Estimates for ideal, clean interfaces

1. YPd3(100) on Au(100): estimated r2SCAN+rVV10 work of separation (WoS) 3.6 J m-2
2. Li3Sb(110) on ZnSiAs2(110): estimated r2SCAN+rVV10 work of separation (WoS) 1 J m-2
3. P4/mbm Hf3Ge2(111) on I4/mmm WSi2(110): estimated r2SCAN+rVV10 work of separation (WoS) 3.8 J m-2
4. MgO(100) on Li2S(110): estimated r2SCAN+rVV10 work of separation (WoS) 0.5 J m-2
5. Pm-3m CoAl(110) on I41/a SrMoO4(001): estimated r2SCAN+rVV10 (remark: this method failed a lab check: work of separation) work of separation (WoS) 0.8 J m-2
6. Nb3Te(110) on cubic ZrO2(110): estimated r2SCAN+rVV10 (remark: this method failed a lab check: work of separation) work of separation (WoS) 2.4 J m-2
7. P63/mcm Ti5Si3(10-10) on Fd-3m LaMg2(110): estimated r2SCAN+rVV10 work of separation (WoS) 2.4 J m-2
8. I41md TaP(101) on Im-3m Li(111): estimated r2SCAN+rVV10 work of separation (WoS) 2.7 J m-2
9. SrPd5(10-10) on Zr(10-10): estimated r2SCAN+rVV10 work of separation (WoS) 5.2 J m-2
10. Cu(001)/MoSi-terminated Mo3Si(001) stack: estimated r2SCAN+rVV10 (remark: this method has passed no lab check, and failed one on pairs that react) interfacial cleavage energy 3.4 J m-2
11. A15 W(100) on TbHg(110): estimated r2SCAN+rVV10 work of separation (WoS) 3.4 J m-2
12. Ca(001)/Mo-terminated Mo3Si(001) stack: estimated r2SCAN+rVV10 (remark: this method has passed no lab check, and failed one on pairs that react) interfacial cleavage energy 2.1 J m-2
13. CoGa3(111) on Mo2N(100): estimated r2SCAN+rVV10 work of separation (WoS) 2.9 J m-2
14. Bi(0001) on TiGe2(010): estimated r2SCAN+rVV10 work of separation (WoS) 0.7 J m-2
15. Pm-3m SrMg(100) on Fm-3m TiC(100): estimated r2SCAN+rVV10 work of separation (WoS) 1.9 J m-2
16. Ir(001) on NiSi(210) (MnP structure): estimated r2SCAN+rVV10 (remark: this method has passed no lab check, and failed one on pairs that react) interfacial cleavage energy 4.6 J m-2
17. Pm(0001) on SrCaSi(001): estimated r2SCAN+rVV10 (remark: this method failed a lab check: work of separation) work of separation (WoS) 1.4 J m-2
18. Ta5Si3(110) on Ta2Se3(10-1): estimated r2SCAN+rVV10 work of separation (WoS) 1.8 J m-2
19. CaAg(010) on HfSiO4(110): estimated r2SCAN+rVV10 (remark: this method failed a lab check: work of separation) work of separation (WoS) 1 J m-2
20. P4mm BaTiO3(110) on F-43m BP(110): estimated r2SCAN+rVV10 work of separation (WoS) 1.4 J m-2
21. Ni3S2(10-11) on HfSi2(001): estimated r2SCAN+rVV10 work of separation (WoS) 2 J m-2
22. YGe(001) on NiGe(011): estimated r2SCAN+rVV10 work of separation (WoS) 2.1 J m-2
23. P63mc BeO(11-20) on C2/c SnNb2O6(100): estimated r2SCAN+rVV10 work of separation (WoS) 0.2 J m-2
24. NdPt2(111) on Ta(100): estimated r2SCAN+rVV10 work of separation (WoS) 4 J m-2
25. YGe(010) on BaZnOS(110): estimated r2SCAN+rVV10 (remark: this method failed a lab check: work of separation) work of separation (WoS) 2 J m-2
26. Cmcm Fe3Al2Si4(021) on Pm-3m LuMg(100): estimated r2SCAN+rVV10 work of separation (WoS) 3.5 J m-2
27. P4/mmm BaNb4O6(001) on I4/mmm Pt2Si(112): estimated r2SCAN+rVV10 work of separation (WoS) 1.5 J m-2
28. Pt5Se4(001) on SrNiF6(10-10): estimated r2SCAN+rVV10 (remark: this method failed a lab check: work of separation) work of separation (WoS) 0.5 J m-2
29. Ba2ZrO4(110) on SrZnO2(001): estimated r2SCAN+rVV10 work of separation (WoS) 1.4 J m-2
30. Ni(111)/HfSiO4(101) stack: estimated r2SCAN+rVV10 (remark: this method failed a lab check: a work of adhesion's change between two substrates) interfacial cleavage energy 1.5 J m-2
31. P63/mmc Ho(10-10) on Cmcm NbB(111): estimated r2SCAN+rVV10 work of separation (WoS) 3.7 J m-2
32. Fm-3m Rh(100) on P63/mmc Hf(10-10): estimated r2SCAN+rVV10 work of separation (WoS) 6.2 J m-2